## Rb₂PtS₂(001) (Immm)/PbSe(111) (Fm3̄m) interface
ML-r2SCAN+rVV10 with HSE06 band edges results
valence offset (film less substrate): -0.6 eV